Predictions of a model fitted to DFT for real and hypothetical materials (not calculations)

## CeCdV2O8 (I-4m2)
ML-DFT-HSE06 results
predicted band gap: 3.33 eV